Surrogate-model predictions for known or invented materials.

Task: estimate the ML-r2SCAN meta-GGA result for the zirconium iron carbide ZrFeC in P-62m.
Answer: intraband plasma frequency 2.40 eV

Task: estimate the ML-r2SCAN meta-GGA result for Heusler InZrCu<sub>2</sub>.
Answer: intraband plasma frequency 5.24 eV

Task: estimate the ML-r2SCAN meta-GGA result for intermetallic Sc<sub>6</sub>AlNiPd<sub>4</sub> in Cmm2.
Answer: intraband plasma frequency 4.05 eV

Task: estimate the ML-r2SCAN meta-GGA result for intermetallic MgCoZn<sub>12</sub> in C2/m.
Answer: intraband plasma frequency 4.64 eV

Q: What does ML-r2SCAN meta-GGA give for the barium gallium antimonide Ba<sub>5</sub>Ga<sub>5</sub>Sb in P-6m2?
A: The intraband plasma frequency is 1.28 eV.

Q: What does ML-r2SCAN meta-GGA give for Y2PdZn3 in P6/mmm?
A: The intraband plasma frequency is 4.70 eV.

Task: estimate the ML-r2SCAN meta-GGA result for Sr5Al6Zn4CuAu8 in Pmmm.
Answer: intraband plasma frequency 4.70 eV

Task: estimate the ML-r2SCAN meta-GGA result for the yttrium scandium copper arsenide Y<sub>3</sub>ScCu<sub>12</sub>As<sub>8</sub> in C2/m.
Answer: intraband plasma frequency 1.72 eV

Q: What does ML-r2SCAN meta-GGA give for the lanthanum cobalt rhodium carbide La<sub>9</sub>Co<sub>2</sub>Rh<sub>3</sub>C<sub>8</sub> in F-43m?
A: The intraband plasma frequency is 1.39 eV.

Task: estimate the ML-r2SCAN meta-GGA result for Ag2AuSb in I4/mmm.
Answer: intraband plasma frequency 6.78 eV

Q: What does ML-r2SCAN+rVV10 give for Pt2Sb5 in C2/c?
A: The intraband plasma frequency is 3.11 eV.

Q: What does ML-r2SCAN meta-GGA give for Ru<sub>2</sub>Ga<sub>2</sub>Al<sub>5</sub>Tm<sub>2</sub>La<sub>3</sub> in C2/c?
A: The intraband plasma frequency is 2.15 eV.

Task: estimate the ML-r2SCAN meta-GGA result for intermetallic La<sub>5</sub>ScMg<sub>2</sub> in I4/mmm.
Answer: intraband plasma frequency 2.86 eV

Q: What does ML-r2SCAN meta-GGA give for TaNbIr2 in P4/mmm?
A: The intraband plasma frequency is 7.47 eV.

Task: estimate the ML-r2SCAN meta-GGA result for the strontium cobalt silicide SrCoSi<sub>2</sub> in Cmcm.
Answer: intraband plasma frequency 3.72 eV

Task: estimate the ML-r2SCAN meta-GGA result for Ru<sub>2</sub>SrAs<sub>2</sub>B in P4/mmm.
Answer: intraband plasma frequency 3.68 eV

Task: estimate the ML-r2SCAN meta-GGA result for Sr4AgAuN2 in Amm2.
Answer: intraband plasma frequency 0.88 eV

Q: What does ML-r2SCAN meta-GGA give for intermetallic Mg<sub>2</sub>ZrTl<sub>6</sub>Ni<sub>3</sub> in P2/c?
A: The intraband plasma frequency is 3.41 eV.

Q: What does ML-r2SCAN meta-GGA give for intermetallic CrPt<sub>2</sub>Zn in I4/mmm?
A: The intraband plasma frequency is 3.12 eV.

Task: estimate the ML-r2SCAN meta-GGA result for AuAg<sub>2</sub>Al<sub>2</sub>Zr<sub>2</sub>Sr in P-4m2.
Answer: intraband plasma frequency 2.98 eV

Q: What does ML-r2SCAN meta-GGA give for intermetallic ScAgAu<sub>4</sub>Zn<sub>2</sub> in R-3m?
A: The intraband plasma frequency is 5.99 eV.

Task: estimate the ML-r2SCAN+rVV10 result for NiTe5 in Cmmm.
Answer: intraband plasma frequency 5.20 eV

Q: What does ML-r2SCAN meta-GGA give for intermetallic Ca<sub>3</sub>Ag<sub>2</sub>Au<sub>2</sub>Zn<sub>4</sub> in Immm?
A: The intraband plasma frequency is 4.99 eV.

Q: What does ML-r2SCAN meta-GGA give for NiRh2InC in P4/mmm?
A: The intraband plasma frequency is 3.44 eV.

Task: estimate the ML-r2SCAN meta-GGA result for intermetallic Ti<sub>3</sub>Ni<sub>6</sub>Ga<sub>2</sub> in Im-3m.
Answer: intraband plasma frequency 2.18 eV

Q: What does ML-r2SCAN meta-GGA give for AgAu7Ga2 in I4/mmm?
A: The intraband plasma frequency is 7.08 eV.

Task: estimate the ML-r2SCAN meta-GGA result for intermetallic MnRhPdIn in P2<sub>1</sub>/m.
Answer: intraband plasma frequency 3.79 eV

Task: estimate the ML-r2SCAN meta-GGA result for the tungsten technetium hydride W<sub>2</sub>Tc<sub>2</sub>H<sub>3</sub> in Pbam.
Answer: intraband plasma frequency 4.95 eV

Task: estimate the ML-r2SCAN meta-GGA result for Ir<sub>3</sub>SnIn<sub>5</sub>Zr<sub>9</sub>Y<sub>3</sub> in P-62m.
Answer: intraband plasma frequency 2.38 eV

Q: What does ML-r2SCAN+rVV10 give for the nickel manganese selenide NiMn<sub>2</sub>Se<sub>6</sub> in C2/m?
A: The intraband plasma frequency is 2.28 eV.

Task: estimate the ML-r2SCAN meta-GGA result for intermetallic Nb<sub>2</sub>FeNiBi<sub>2</sub> in C222<sub>1</sub>.
Answer: intraband plasma frequency 1.28 eV

Q: What does ML-r2SCAN meta-GGA give for Nb3CoMn8 in Cm?
A: The intraband plasma frequency is 1.36 eV.